hexagonal Rb3Ca3GaAs4 [P63mc, hexagonal] by ML-r²SCAN+rVV10 → estimated band gap 1.00 eV